Sr4NbGe3F25 [P42/mcm]
functional: ML-DFT (r2SCAN)
ion-clamped dielectric constant (r²SCAN): 2.1

ZnInGaTeSe3 [P1]
functional: ML-hybrid DFT (HSE06)
ε_inf: 7.0